ML estimates for real and hypothetical materials (not calculations)

[ML-r²SCAN] YCoIrSi2 in P-6m2: shear modulus = 98 GPa
[ML-r²SCAN] Be3Ti2Si in No. 53: shear modulus = 130 GPa
[ML-r²SCAN] Ca2NaC6S2 in No. 156: shear modulus = 49 GPa
[ML-r²SCAN] TaSbO5 in P-1: shear modulus = 97 GPa